Estimates for ideal, clean interfaces

Formula & Method & Remark & Result \\
\hline
TaN(10$\bar{1}$0) (P$\bar{6}$2m)/Mg$_{4}$Nb$_{2}$O$_{9}$(0001) junction & ML-predicted r2SCAN+rVV10 & this method failed a lab check: work of separation & separation work 2.21 J/m2 \\
Ba$_{2}$TiSi$_{2}$O$_{8}$(100)/tetragonal GeO$_{2}$(101) junction & ML-predicted r2SCAN+rVV10 & - & separation work 1.15 J/m2 \\
TaP(001)/HoRh(100) junction & ML-predicted r2SCAN+rVV10 & - & separation work 5.28 J/m2 \\
TaGe$_{2}$(10$\bar{1}$0)/Cu$_{2}$GeSe$_{3}$(010) junction & ML-predicted r2SCAN+rVV10 & this method failed a lab check: work of separation & separation work 1.65 J/m2 \\
Ta$_{2}$C(0001)/AuSn(0001) junction & ML-predicted r2SCAN+rVV10 & - & separation work 3.52 J/m2 \\
Ce(001) on Ta2C(0001) (anti-CdI2 structure) & ML-predicted r2SCAN+rVV10 & this method has passed no lab check, and failed one on pairs that react & ideal work of separation (W$_{sep}$) 3.55 J/m2 \\
ZrGe(001)/ScAlO$_{3}$(100) junction & ML-predicted r2SCAN+rVV10 & this method failed a lab check: work of separation & separation work 1.38 J/m2 \\
Pt(100)/Sr$_{2}$Ge(010) junction & ML-predicted r2SCAN+rVV10 & this method failed a lab check: work of separation & separation work 3.55 J/m2 \\
Fe(110) on Si-ended Mo5Si3(110) (W5Si3 structure) & ML-predicted r2SCAN+rVV10 & this method has passed no lab check, and failed one on pairs that react & ideal work of separation (W$_{sep}$) 4.54 J/m2 \\
CoGe(110)/NiB(010) junction & ML-predicted r2SCAN+rVV10 & - & separation work 3.29 J/m2 \\
LaZn(111)/Ti$_{2}$Se(010) junction & ML-predicted r2SCAN+rVV10 & - & separation work 2.29 J/m2 \\
TmIn$_{3}$(100)/La$_{2}$SiO$_{5}$(100) junction & ML-predicted r2SCAN+rVV10 & this method failed a lab check: work of separation & separation work 1.1 J/m2 \\
La(111) on Zr-ended Zr2SnC(0001) (211 MAX structure) & ML-predicted r2SCAN+rVV10 & this method has passed no lab check, and failed one on pairs that react & ideal work of separation (W$_{sep}$) 2.47 J/m2 \\
rock-salt NbN(100)/MgSe$_{2}$(100) junction & ML-predicted r2SCAN+rVV10 & this method failed a lab check: work of separation & separation work 1.01 J/m2 \\
P4/mcc TaTe4(100) on Fm-3m ErSb(100) & ML-predicted r2SCAN+rVV10 & - & separation work 0.56 J/m2 \\
MoP(10$\bar{1}$1)/LaP(100) junction & ML-predicted r2SCAN+rVV10 & this method failed a lab check: work of separation & separation work 2.54 J/m2 \\